Estimates from a network trained on simulations for real and hypothetical materials.

With ML-r²SCAN, we obtain for SrRuSi3 (Ccce) an interband ε2 (1 eV) of 35.0.
Calculations on Cu$_{3}$RhHf$_{2}$ (R$\bar{3}$m) with ML-r²SCAN yield a plasmonic quality −ε1/ε2 at 633 nm of 0.15.
With ML-r²SCAN, we obtain for Sn$_{4}$La$_{9}$Sr$_{3}$B$_{4}$ (Pmm2) a bulk over shear modulus of 1.67.
With ML-r²SCAN+U, we obtain for Cr$_{4}$NiZnO$_{8}$ (Cm) a hole density of states mass of 6.6 m_e.
With ML-r²SCAN+rVV10, we obtain for V$_{2}$O$_{5}$(001)/BaMgF$_{4}$(010) a shortest distance across of 2.65 Å.
With ML-r²SCAN, we obtain for an InLu$_{3}$N(110) slab (Pm$\bar{3}$m) a tensile surface stress averaged over directions of 1.36 N/m.
Calculations on Cu$_{2}$CeNa$_{2}$S$_{4}$ (C2/m) with ML-r²SCAN with spin–orbit coupling yield a conduction spin splitting of 0.0 meV.
With ML-r²SCAN+U, we obtain for Al$_{4}$NiGeO$_{9}$ (I4/mmm) a lead of parallel spins over the best other order of -4 meV per magnetic atom.
Calculations on Zn$_{2}$HgO$_{3}$ (P2/m) with ML-r²SCAN yield an estimated least direct gap of 0.91 eV.
With ML-r²SCAN+U+rVV10, we obtain for CuLiO$_{2}$ (Fd$\bar{3}$m) (at a temperature of 300 K) a lattice thermal conductivity of 11.0 W/(m K).
With ML-r²SCAN+rVV10, we obtain for hexagonal ZnS(10$\bar{1}$0) [4H polytype]/Lu$_{2}$O$_{3}$(100) an interface dipole of 1.37 eV.
With ML-r²SCAN with spin–orbit coupling, we obtain for ZnMg$_{2}$SrO$_{4}$ (Cmcm) a valence spin splitting coefficient α of 0.0000 eV Å.